Machine-learning estimates, not calculations

1. cubic TbHg(111) with a hexagonal ScB2(0001) overlayer: estimated r²SCAN+rVV10 work of separation W_sep 3.99 J/m2
2. Fm-3m LaS(100) on I4/mmm TiAl3(001): estimated r²SCAN+rVV10 work of separation W_sep 1.6 J/m2